{"compound": "D8m W5Si3(100)/stannite-type Cu2CdGeTe4(001)", "method": "ML-r2SCAN+rVV10 with HSE06 band edges", "remark": "this method failed a lab check", "electron Schottky barrier [eV]": 0.2}
{"compound": "monoclinic MoTe2(001)/orthorhombic PdS2(001)", "method": "ML-r2SCAN+rVV10 with HSE06 band edges", "remark": "this method failed a lab check", "electron Schottky barrier [eV]": 0.4}
{"compound": "trigonal Ta2C(01-11)/monoclinic Nb2O5(100)", "method": "ML-r2SCAN+rVV10 with HSE06 band edges", "remark": "this method failed a lab check", "electron Schottky barrier [eV]": 0.4}
{"compound": "hexagonal WC(10-10)/scheelite HfGeO4(112)", "method": "ML-r2SCAN+rVV10 with HSE06 band edges", "remark": "this method failed a lab check", "electron Schottky barrier [eV]": 2.8}
{"compound": "tetragonal Hf3Si2(100)/tetragonal CuGaS2(110)", "method": "ML-r2SCAN+rVV10 with HSE06 band edges", "remark": "this method failed a lab check", "electron Schottky barrier [eV]": 0.9}
{"compound": "I4/mcm Ta2B(001) on Pbca ZnSb(010)", "method": "ML-r2SCAN+rVV10 with HSE06 band edges", "remark": "this method failed a lab check", "electron Schottky barrier [eV]": 0.5}
{"compound": "face-centered cubic Au(111)/fluorite-type RaF2(111)", "method": "ML-r2SCAN+rVV10 with HSE06 band edges", "remark": "this method failed a lab check", "electron Schottky barrier [eV]": 4.1}
{"compound": "cubic SrPd2(110)/orthorhombic LaYO3(100)", "method": "ML-r2SCAN+rVV10 with HSE06 band edges", "remark": "this method failed a lab check", "electron Schottky barrier [eV]": 2.9}
{"compound": "Im-3m Mo(100) on Pbam PbZrO3(100), fit 4", "method": "ML-r2SCAN+rVV10 with HSE06 band edges", "remark": "this method failed a lab check", "electron Schottky barrier [eV]": 1.5}
{"compound": "tetragonal Mo2N(101)/orthorhombic BaB2Se6(001)", "method": "ML-r2SCAN+rVV10 with HSE06 band edges", "remark": "this method failed a lab check", "electron Schottky barrier [eV]": 1.3}
{"compound": "trigonal Ni2In3(01-11)/cubic CdTe(110), lattice match 2", "method": "ML-r2SCAN+rVV10 with HSE06 band edges", "remark": "this method failed a lab check", "electron Schottky barrier [eV]": 0.3}
{"compound": "P63/mmc Pt2Si3(0001) on P63/m Ba4Ta2O9(0001)", "method": "ML-r2SCAN+rVV10 with HSE06 band edges", "remark": "this method failed a lab check", "electron Schottky barrier [eV]": 3.8}
{"compound": "P6422 TaSi2(10-10) on Fm-3m CrN(100)", "method": "ML-r2SCAN+rVV10 with HSE06 band edges", "remark": "this method failed a lab check", "electron Schottky barrier [eV]": 0.4}
{"compound": "Fm-3m Au(100) on R-3m Bi2Se3(0001)", "method": "ML-r2SCAN+rVV10 with HSE06 band edges", "remark": "this method failed a lab check", "electron Schottky barrier [eV]": -0.8}
{"compound": "inverse perovskite Ti3AlN(100)/TiO2(110) [P42/mnm]", "method": "ML-r2SCAN+rVV10 with HSE06 band edges", "remark": "this method failed a lab check", "electron Schottky barrier [eV]": 0.4}
{"compound": "cubic TmMg(110)/monoclinic ScNbO4(010)", "method": "ML-r2SCAN+rVV10 with HSE06 band edges", "remark": "this method failed a lab check; 4f levels left out", "electron Schottky barrier [eV]": 0.6}
{"compound": "rhombohedral LiPb(11-20)/cubic NaF(100)", "method": "ML-r2SCAN+rVV10 with HSE06 band edges", "remark": "this method failed a lab check", "electron Schottky barrier [eV]": 2.2}
{"compound": "cubic Fe(110)/rhombohedral Ba3W2O9(11-20)", "method": "ML-r2SCAN+rVV10 with HSE06 band edges", "remark": "this method failed a lab check", "electron Schottky barrier [eV]": 1.3}
{"compound": "Pm-3m LaZn(100) on P-43m Cu3VS4(100), fit 2", "method": "ML-r2SCAN+rVV10 with HSE06 band edges", "remark": "this method failed a lab check", "electron Schottky barrier [eV]": 0.6}
{"compound": "Im-3m Ta(100) on Ima2 Sr2In2O5(100)", "method": "ML-r2SCAN+rVV10 with HSE06 band edges", "remark": "this method failed a lab check", "electron Schottky barrier [eV]": 0.0}
{"compound": "rhombohedral MoB2(01-12)/hexagonal LiO(10-10)", "method": "ML-r2SCAN+rVV10 with HSE06 band edges", "remark": "this method failed a lab check", "electron Schottky barrier [eV]": 2.7}
{"compound": "cubic LaZn(110)/double perovskite Ca3WO6(001)", "method": "ML-r2SCAN+rVV10 with HSE06 band edges", "remark": "this method failed a lab check", "electron Schottky barrier [eV]": 0.3}
{"compound": "rhombohedral Bi(01-12)/tetragonal PbClF(001)", "method": "ML-r2SCAN+rVV10 with HSE06 band edges", "remark": "this method failed a lab check", "electron Schottky barrier [eV]": 0.4}
{"compound": "hexagonal Ti(0001)/tetragonal CuAlS2(110)", "method": "ML-r2SCAN+rVV10 with HSE06 band edges", "remark": "this method failed a lab check", "electron Schottky barrier [eV]": 1.0}
{"compound": "tetragonal MnPd(101)/cubic BaSnO3(100)", "method": "ML-r2SCAN+rVV10 with HSE06 band edges", "remark": "this method failed a lab check", "electron Schottky barrier [eV]": -0.3}
{"compound": "hexagonal Nb2GaC(10-10)/orthorhombic AlInN2(010) [wurtzite (10-10)]", "method": "ML-r2SCAN+rVV10 with HSE06 band edges", "remark": "this method failed a lab check", "electron Schottky barrier [eV]": 0.5}
{"compound": "cubic TbHg(100)/trigonal La2O3(0001)", "method": "ML-r2SCAN+rVV10 with HSE06 band edges", "remark": "this method failed a lab check; 4f levels left out", "electron Schottky barrier [eV]": 0.8}
{"compound": "orthorhombic RuB2(110)/rhombohedral CuGaO2(01-12)", "method": "ML-r2SCAN+rVV10 with HSE06 band edges", "remark": "this method failed a lab check", "electron Schottky barrier [eV]": 1.0}
{"compound": "cubic TmAu(110)/orthorhombic Li2PdO2(011)", "method": "ML-r2SCAN+rVV10 with HSE06 band edges", "remark": "this method failed a lab check; 4f levels left out", "electron Schottky barrier [eV]": 0.9}
{"compound": "3C-Ag(110)/tetragonal SrWO4(001)", "method": "ML-r2SCAN+rVV10 with HSE06 band edges", "remark": "this method failed a lab check", "electron Schottky barrier [eV]": 1.2}
{"compound": "P-3m1 HfTe2(0001) on I41/a BaAu2O4(110)", "method": "ML-r2SCAN+rVV10 with HSE06 band edges", "remark": "this method failed a lab check", "electron Schottky barrier [eV]": 1.3}
{"compound": "tetragonal CuMnAs(100)/cubic NaBr(100)", "method": "ML-r2SCAN+rVV10 with HSE06 band edges", "remark": "this method failed a lab check", "electron Schottky barrier [eV]": 1.8}